ML estimates (not simulated directly)

Calculations on ZnNi6Rh (P4/mmm) with ML-r2SCAN (remark: probably metallic, and in good metals electrons carry most of the heat) yield a glass limit of κ_lat of 1.3 W/m-K.

Calculations on Ba3Ru2Zn4 (P-1) with ML-r2SCAN (remark: probably metallic, and in good metals electrons carry most of the heat) yield a glass limit of κ_lat of 0.38 W/m-K.

With ML-r2SCAN, we obtain for CaSc₂In₃ (P4/mmm) (remark: probably metallic, and in good metals electrons carry most of the heat) a glass limit of κ_lat of 0.56 W/m-K.

With ML-r2SCAN, we obtain for CoHf2C2 (I4/mmm) (remark: probably metallic, and in good metals electrons carry most of the heat) a glass limit of κ_lat of 1.3 W/m-K.

With ML-r2SCAN, we obtain for CaIn₂Sn₂ (P3̄m1) (remark: probably metallic, and in good metals electrons carry most of the heat) a glass limit of κ_lat of 0.34 W/m-K.

With ML-r2SCAN, we obtain for SnAg₆Ga₂ (C2/m) (remark: probably metallic, and in good metals electrons carry most of the heat) a glass limit of κ_lat of 0.52 W/m-K.

Calculations on YIr₂Ga₉ (I4₁/amd) with ML-r2SCAN (remark: probably metallic, and in good metals electrons carry most of the heat) yield a glass limit of κ_lat of 0.69 W/m-K.

With ML-r2SCAN, we obtain for ZrZn₁₁Ga (C2/m) (remark: probably metallic, and in good metals electrons carry most of the heat) a glass limit of κ_lat of 1.0 W/m-K.

With ML-r2SCAN+U, we obtain for BaSrPdWO6 (C2/c) a glass limit of κ_lat of 0.9 W/m-K.

With ML-r2SCAN+rVV10, we obtain for CuPtS₄ (C2/c) a glass limit of κ_lat of 0.52 W/m-K.

Calculations on CoIr₂Ga₄ (R3) with ML-r2SCAN (remark: probably metallic, and in good metals electrons carry most of the heat) yield a glass limit of κ_lat of 0.8 W/m-K.

With ML-r2SCAN, we obtain for Sc₄W₂In₃C₃ (C2/c) (remark: probably metallic, and in good metals electrons carry most of the heat) a glass limit of κ_lat of 1.0 W/m-K.

With ML-r2SCAN+U, we obtain for CoTiP₄O₁₂ (C2) a glass limit of κ_lat of 1.4 W/m-K.

Calculations on Sr₈LuCr₃O₁₄ (P4/mbm) with ML-r2SCAN+U yield a glass limit of κ_lat of 1.2 W/m-K.

With ML-r2SCAN, we obtain for Be4Zn3B12 (Pm-3n) (remark: probably metallic, and in good metals electrons carry most of the heat) a glass limit of κ_lat of 2.4 W/m-K.

Calculations on Ba₂PdGa₃In₄ (P4̄m2) with ML-r2SCAN (remark: probably metallic, and in good metals electrons carry most of the heat) yield a glass limit of κ_lat of 0.43 W/m-K.